1L tin disulfide/nickel(100) interface by ML-r²SCAN+rVV10 with HSE06 band edges (remark: this method failed a lab check) -> n-type SBH 0.7 eV
a-PrYO3/Ga2AsP insulator-semiconductor interface by ML-r²SCAN with hybrid band edges (remark: a learned potential made the glass; this method failed a lab check; 4f levels left out) -> Ec(insulator) - Ec(semiconductor) 1.4 eV
Li2Gd4Bi8O19 (C2) by ML-HSE06 -> predicted bandgap 2.9 eV
InYLa2O6 (P21/c, #14) by ML-r2SCAN -> modulus of rigidity (G) 64 GPa
scandium trialuminide (111)/silicon carbide (110) (zinc blende structure) by ML-r²SCAN+rVV10 (remark: this method failed a lab check) -> work of separation 2.7 J/m^2
Y5Se2S3F5 (Pnma, #62) by ML-r2SCAN -> ΔHf -3.3 eV/atom
VZnCuRh8Au14 (Amm2) by ML-r2SCAN -> plasma frequency ωp 3.5 eV
Sn-doped Cu at 800 K by ML-r2SCAN -> ΔG_seg at grain boundaries -0.6 eV
BiMo/a-SiO2 gate stack by ML-r2SCAN (remark: a learned potential made the glass; this method failed a lab check) -> EWF 4.0 eV
ErO(OH) (P21/m) by ML-HSE06 (remark: 4f levels left out) -> predicted bandgap 5.7 eV
amorphous Si49Ta40Y11 oxide by an ML model of a learned potential -> mass density 4.5 g/cc
Mn2AmCa4N6 (P4/mmm, #123) by ML-HSE06 -> predicted bandgap 0.0 eV
PbZnK2 (Cmcm, #63), calculated at 300 K by ML-r2SCAN -> lattice thermal conductivity κl in the absence of isotopic disorder 0.7 W/m-K
Pt16AgCdZn21 (Cm, #8) by ML-r2SCAN -> ΔHf -0.5 eV/atom
Y3RuSb6 (P1) by ML-r²SCAN+rVV10 -> plasma frequency ωp 2.7 eV
melt-quenched amorphous Ge46Te38Ga16 by an ML model of a learned potential -> mass density 5.1 g/cc
Ga2V2Zn3 (P6/mmm) by ML-r2SCAN -> predicted bandgap 0.0 eV
Er2O2CN2 (P-3m1, #164) by ML-r2SCAN -> high-frequency dielectric constant 3.8
ReLa2O5 (I4/m, #87) by ML-r²SCAN+rVV10 -> modulus of rigidity (G) 65 GPa
InCd3Ba2(010) surface (Cm, #8) by ML-RPBE -> E_ads of CO (RPBE) -0.5 eV
monolayer PtSe2 on TaC(100) by ML-r²SCAN+rVV10 with HSE06 band edges (remark: this method failed a lab check) -> n-type SBH 0.6 eV
Zn0.6875Mg0.3125S0.625Te0.375/In0.4375Al0.25Ga0.3125P heterojunction, (001) orientation, at the in-plane lattice constant of GaAs by ML-HSE06 with spin–orbit coupling (remark: this method failed a lab check) -> Ev(first layer) - Ev(second layer) 0.1 eV
amorphous Si73Mg27 oxynitride with 35% N by ML-r²SCAN with HSE06's shift (remark: a learned potential made the glass; this method failed a lab check) -> predicted Tauc band gap 5.3 eV
Ti(0001) on BeO(10−10) (wurtzite structure) by ML-r²SCAN+rVV10 with HSE06 band edges -> n-type SBH 4.6 eV